Machine-learning estimates, not calculations

We ran ML-predicted r²SCAN+rVV10 on P213 CoSi(100) on Fd-3m YRh2(111) and found that its W_sep is 3.35 J/m2.
When the FeB-type ZrGe (010)/B2 TbZn (100) interface is calculated with ML-predicted r²SCAN+rVV10, the W_sep is 2.8 J/m2.
We ran ML-predicted r²SCAN+rVV10 on the cubic Ag₂O (100)/cubic SrTe (100) interface and found that its W_sep is 1.67 J/m2.
When Zr (0001)/RuO₂ (100) is calculated with ML-predicted r²SCAN+rVV10 (remark: this method has passed no lab check, and failed one on pairs that react), the W_sep is 5.8 J/m2.
We ran ML-predicted r²SCAN+rVV10 on the rhombohedral Pd₂₀Te₇ (011̄2)/tetragonal TiAl₃ (001) interface and found that its W_sep is 3.33 J/m2.
We ran ML-predicted r²SCAN+rVV10 on the trigonal SrZn₂P₂ (0001)/hexagonal CdS (101̄0) interface and found that its W_sep is 0.95 J/m2.
When I4/mmm MoSi2(110) on Pa-3 PdSb2(111) is calculated with ML-predicted r²SCAN+rVV10, the W_sep is 2.86 J/m2.
We ran ML-predicted r²SCAN+rVV10 on the CrB-type NiB (111)/rhombohedral NaLuS₂ (0001) interface (remark: this method failed a lab check: work of separation) and found that its W_sep is 0.55 J/m2.
We ran ML-predicted r²SCAN+rVV10 on the fcc Cu (111)/monoclinic YNbO₄ (221̄) interface (remark: this method failed a lab check: work of separation) and found that its W_sep is 1.02 J/m2.
We ran ML-predicted r²SCAN+rVV10 on the NaCl-type TbTe (100)/β-Zr₂N₂S (0001) interface (remark: this method failed a lab check: work of separation) and found that its W_sep is 0.94 J/m2.
We ran ML-predicted r²SCAN+rVV10 on the D03 LaMg₃ (100)/cubic LiZn (111) interface and found that its W_sep is 1.4 J/m2.
We ran ML-predicted r²SCAN+rVV10 on the hexagonal GaN (101̄0)/trigonal BaSb₂O₆ (101̄1) interface and found that its W_sep is 1.96 J/m2.
We ran ML-predicted r²SCAN+rVV10 on Fm-3m Rh(111) on Pa-3 CoS2(100) and found that its W_sep is 2.56 J/m2.
We ran ML-predicted r²SCAN+rVV10 on F-43m ZnTe(110) on I4/mmm Li2CN2(101) and found that its W_sep is 0.26 J/m2.
When the tetragonal AgTaF₆ (001)/sillenite-type Bi₁₂GeO₂₀ (100) interface is calculated with ML-predicted r²SCAN+rVV10, the W_sep is 0.72 J/m2.
When the cubic NbO (100)/face-centered cubic Ac (100) interface is calculated with ML-predicted r²SCAN+rVV10, the W_sep is 2.35 J/m2.
When the orthorhombic NiGe (101)/trigonal TiTe₂ (0001) interface is calculated with ML-predicted r²SCAN+rVV10, the W_sep is 1 J/m2.
When the cubic PbS (111)/trigonal SrZn₂P₂ (0001) interface is calculated with ML-predicted r²SCAN+rVV10, the W_sep is 0.53 J/m2.
When P6222 NbSi2(10-10) on Fm-3m K2Te(110) is calculated with ML-predicted r²SCAN+rVV10 (remark: this method failed a lab check: work of separation), the W_sep is 0.87 J/m2.
We ran ML-predicted r²SCAN+rVV10 on P63/mmc Tc(10-10) on P6/mmm VB2(10-11) and found that its W_sep is 4.6 J/m2.
We ran ML-predicted r²SCAN+rVV10 on the tetragonal ZrAl₃ (001)/pyrite-type PdSb₂ (100) interface and found that its W_sep is 1.81 J/m2.
We ran ML-predicted r²SCAN+rVV10 on the CrB-type TaB (001)/tetragonal Na₂HgO₂ (001) interface (remark: this method failed a lab check: work of separation) and found that its W_sep is 2.44 J/m2.
We ran ML-predicted r²SCAN+rVV10 on the orthorhombic HfSi₂ (001)/NaCl-type TbN (100) interface (remark: this method failed a lab check: work of separation) and found that its W_sep is 2 J/m2.
When the cubic Ca (110)/tetragonal TiAl₃ (001) interface is calculated with ML-predicted r²SCAN+rVV10, the W_sep is 1.69 J/m2.